Learned estimates of DFT results for possibly hypothetical materials (not first-principles results)

Calculations on a silver self-interstitial (Ag_i) in cubic BaAgP (P2_13, no. 198) with ML-DFT-HSE06 (remark: further charges may be stable) yield an ε(1+/0) − E_v of 1.1 eV.

With ML-r2SCAN+rVV10, we obtain for amorphous Hf0.74Lu0.21Nb0.05O1.92 (remark: a learned potential made the glass) an elastic modulus (E) of 140 GPa.

With ML-DFT-r2SCAN, we obtain for amorphous Si46Co34B20 (remark: a learned potential made the glass) a volumetric mass density of 5.5 g/cm3.

With ML-r2SCAN on a learned potential's paths, we obtain for gallium vacancy migration in trigonal SrGaSn (P3m1, no. 156) (path: the easiest) a migration energy ΔE_m of 1.1 eV.

With ML-r2SCAN+rVV10, we obtain for amorphous Ga0.43Ba0.32Zr0.25O1.47 (remark: a learned potential made the glass) a volumetric mass density of 5.2 g/cm3.

Calculations on orthorhombic RbLu2BiO5 (Immm, no. 71) (absolute temperature 300 K) with ML-DFT-r2SCAN yield an isotopically pure lattice thermal conductivity of 3.2 W/(m K).

Calculations on amorphous Ga97Sr3 oxide with ML-DFT-r2SCAN (remark: a learned potential made the glass) yield a formation energy per atom (ΔE_f) of -2.3 eV/atom.

Calculations on the Ir(100)–monolayer HfSe2 interface with ML-r2SCAN+rVV10 yield a work of separation without relaxation of 1.5 J/m².

Calculations on amorphous Mo57Si25Y18 oxide with ML-r2SCAN+rVV10 (remark: a learned potential made the glass) yield an elastic modulus (E) of 51 GPa.

With ML-DFT-r2SCAN, we obtain for tetragonal MnPd2Ir (I4/mmm, no. 139) a free-carrier plasma frequency of 3.8 eV.

Calculations on CuAu(101) on GeO2(100) (rutile structure) with ML-r2SCAN+rVV10 (remark: this method failed a lab check) yield a work of separation of 0.6 J/m².

With ML-DFT-PBEsol, we obtain for rhombohedral SrYHf2N4 (R-3m, no. 166) a bulk elastic modulus of 192 GPa.

Calculations on orthorhombic lithium perchlorate (Pnma, no. 62) with ML-DFT-r2SCAN yield a m_h* of 5 m0.

Calculations on a dilute Bi solute in Ag (Fm-3m) with ML-DFT-r2SCAN yield a heat of solution with respect to the pure elemental solute of 0.6 eV.

Calculations on a crystalline Hf3Nb gate on a-Al2O3, with 2 interfacial O atoms per nm² with ML-DFT-r2SCAN (remark: a learned potential made the glass) yield an ideal work of separation with unrelaxed surfaces of 3.4 J/m².

Calculations on amorphous Ga77Al23 oxynitride with 26% N with an ML model of a learned potential yield a volumetric mass density of 4.1 g/cm3.

Calculations on a film of tetragonal WB(001) on tetragonal SrMoO4(001) with ML-r2SCAN+rVV10 with HSE06 band edges (remark: this method failed a lab check) yield an electron barrier height of 0.9 eV.

Calculations on monoclinic K3AlO3 (C2/m, no. 12) (absolute temperature 300 K) with ML-DFT-r2SCAN yield an isotopically pure lattice thermal conductivity of 1.5 W/(m K).

Calculations on a largely disordered NiZr gate on a-Al2O3, with 7 interfacial O atoms per nm² with ML-DFT-r2SCAN (remark: a learned potential made the glass) yield an ideal work of separation with unrelaxed surfaces of 3.1 J/m².

With ML-HSE06 + SOC, we obtain for In0.4375Al0.5625P0.625Sb0.375/InAlAs (In content 31.25%) on a (001) In0.25Al0.75As substrate (remark: this method failed a lab check) a conduction band lineup (In0.3125Al0.6875As measured from In0.4375Al0.5625P0.625Sb0.375) of 0.0 eV.

Calculations on monolayer MoSSe (S side down) on Td-MoTe2 with ML-r2SCAN+rVV10 yield a work of separation without relaxation of 0.3 J/m².

With ML-DFT-r2SCAN, we obtain for orthorhombic ZnCd16Ga2Pd4Au5 (Immm, no. 71) a modulus of rigidity of 24 GPa.

With ML-r2SCAN+rVV10 with HSE06 band edges, we obtain for P63mc CdBr2(0001) on P-421m AgYTe2(100) a valence band lineup (CdBr2 measured from AgYTe2) of -1.9 eV.

Calculations on orthorhombic Ca2BC2H (Pnma, no. 62) with ML-DFT-r2SCAN yield a clamped-ion dielectric permittivity ε(∞) of 6.2.

Calculations on cubic rubidium magnesium fluoride (Pm-3m, no. 221) with ML-DFT-r2SCAN yield an ε(0) of 6.1.

With ML-r2SCAN+rVV10, we obtain for orthorhombic Sc6Ti3AlC5 (Immm, no. 71) a bulk elastic modulus of 125 GPa.

Calculations on orthorhombic MgZnSiO4 (I2_12_12_1, no. 24) with ML-DFT-r2SCAN yield a clamped-ion dielectric permittivity ε(∞) of 2.9.

Calculations on a stack of two TaRhAs4 monolayers with ML-r2SCAN+rVV10 (remark: this method failed a lab check) yield a work of separation of 0.44 J/m².

With ML-DFT-r2SCAN, we obtain for orthorhombic Li2PoO3 (Cmme, no. 67) a κ_L (avg., isotopically pure, 300 K, r2SCAN-BTE) of 4 W/(m K).

Calculations on a neutral tellurium vacancy (V_Te) in trigonal Ca8ZnCd3As4Te6 (P-3m1, no. 164) (Te-rich) with ML-r2SCAN+rVV10 yield a ΔE_f of 4.5 eV.

With ML-DFT-r2SCAN, we obtain for monoclinic Sr3Pd3Zn8 (C2/m, no. 12) a formation energy of -0.4 eV/atom.

With ML-DFT-r2SCAN, we obtain for monoclinic Y5TiB6 (C2/m, no. 12) a free-carrier plasma frequency of 2.6 eV.